Neural-network predictions for possibly hypothetical materials (not calculations):

According to ML-r2SCAN+rVV10, amorphous Hf61Y31Si8 oxynitride with 28% N (remark: a learned potential made the glass) has a Young's modulus of 137 GPa.

According to ML-HSE06 + spin-orbit coupling, the AlAsSb (Sb content 12.5%)/AlP interface, strained to GaAs (001) (remark: this method failed a lab check) has an electron barrier from the first layer into the second of -0.41 eV.

At the ML-r2SCAN level, Nb2Co2Al (space group P4/mbm) shows a plasma frequency of 2.71 eV.

At the ML-r2SCAN level, Ir4Rh3 (space group C2/m, No. 12) shows an estimated band gap of 0.00 eV.

According to ML-r2SCAN, Ru4Ga3 (space group I4/mmm) has a plasma frequency of 3.83 eV.

According to ML-r2SCAN, Al7GaB4As12 (space group P3m1, No. 156) has an electronic permittivity by r2SCAN of 9.6.

At the ML-r2SCAN level, ScMo(PO4)3 (space group P-1, No. 2) shows an estimated band gap of 2.08 eV.

According to ML-r2SCAN with HSE06 band edges, Pt on AlGaN2(0001) (remark: this method failed a lab check) has an electron barrier of 2.54 eV.